Predictions of a model fitted to DFT for materials that may not exist (not first-principles results):

When BaMgPd2 (space group I-42m) is calculated with ML-r²SCAN, the bulk modulus is 47.3 GPa. We ran ML-r²SCAN+rVV10 on amorphous Si12Ge13Te45Se30 (remark: a learned potential made the glass) and found that its density (d) is 4.61 g/cm^3.